Estimated by a model fitted to DFT

ML-r2SCAN predicts that Br migration by the interstitial mechanism in GeO2 (P42/mnm) (rutile, charge +3) has a kinetic barrier to long-range diffusion of 1.54 eV.
ML-estimated r2SCAN gives Br on the O site paired with a O vacancy, q = +3 in Y3Al5O12 (Ia-3d) (garnet) a long-range migration barrier of 2.2 eV.
ML-predicted r2SCAN predicts that vanadium interstitial migration in 4H-SiC (P6_3mc) (q = 0) has a migration barrier of 2.68 eV.
ML-HSE06 gives diffusing As interstitials [-1] in TiO2 (P42/mnm) (rutile) a migration energy of 0.97 eV.
ML-r2SCAN predicts that interstitially diffusing Br in charge state -1 in LaAlO3 (R-3c) (rhombohedral) has a long-range migration barrier of 1.25 eV.
surrogate r2SCAN gives Mo substituting Ga and migrating via a Ga vacancy in charge state 0 in Ga2O3 (β-phase) a migration barrier of 2.86 eV.
ML-r2SCAN predicts that interstitial Zn, q = 0 in diamond has a rate-limiting migration barrier of 3.07 eV.
ML-predicted r2SCAN gives In substituting Hf and migrating via a Hf vacancy in the -5 charge state in HfO2 (Pca21) (polar orthorhombic) a long-range migration barrier of 2.34 eV.
ML-r2SCAN gives the N interstitial, q = +2 in rutile SnO2 a migration barrier of 1.35 eV.
surrogate r2SCAN gives the +3 state of interstitially diffusing Mn in MgO (Fm-3m) (rock-salt) an activation energy for migration of 0.93 eV.
ML-predicted r2SCAN predicts that Ag-site Sr with an adjacent Ag vacancy in Ag (Fm-3m) (fcc) has a migration energy of 1.25 eV.
ML-predicted r2SCAN gives interstitially diffusing Bi carrying total charge +3 in Sc2O3 (Ia-3) (bixbyite) a migration barrier of 1.92 eV.
estimated r2SCAN gives mobile interstitial W with charge +1 in ZrO2 (P21/c) (monoclinic) a rate-limiting migration barrier of 2.87 eV.
estimated r2SCAN predicts that Ta on interstitial sites in charge state +2 in GaSb (F-43m) (zinc-blende) has an energy barrier for diffusion (excluding formation) of 1.71 eV.
ML-predicted r2SCAN predicts that Te_Zr–V_Zr pair in ZrN (rock-salt) has an energy barrier for diffusion (excluding formation) of 3.76 eV.
estimated r2SCAN gives P on O moving with a neighbouring V_O carrying total charge +1 in La2O3 (hexagonal) a migration barrier of 1.58 eV.
surrogate r2SCAN predicts that Ba_int in the +2 charge state in ZnO (P63mc) (wurtzite) has a migration barrier of 0.73 eV.
estimated HSE06 predicts that Te migration by the vacancy mechanism in LiTaO3 (R3c) (rhombohedral, on O's site, paired with a vacancy of O, charge 0) has a migration enthalpy of 4.12 eV.
surrogate r2SCAN predicts that Ta on interstitial sites in the +2 charge state in CdTe (zinc-blende) has a migration barrier of 1.21 eV.
surrogate HSE06 gives migration of interstitial Sb in In2O3 (Ia-3) (bixbyite, charge -1) an energy barrier for diffusion (excluding formation) of 1.23 eV.
surrogate r2SCAN gives Au atom at an interstitial site [+1] in ZnTe (F-43m) (zinc-blende) a rate-limiting migration barrier of 0.37 eV.
ML-estimated r2SCAN gives substitutional Cd on the Mo sublattice diffusing with a Mo vacancy in Mo (bcc) a kinetic barrier to long-range diffusion of 1.61 eV.
ML-estimated HSE06 predicts that the +5 state of Ta atom at an interstitial site in SnO (P4/nmm) (tetragonal) has a migration barrier of 1.53 eV.
surrogate r2SCAN gives Br migration by the vacancy mechanism in GaP (F-43m) (zinc-blende, on P's site, paired with a vacancy of P, charge +1) an energy barrier for diffusion (excluding formation) of 2.75 eV.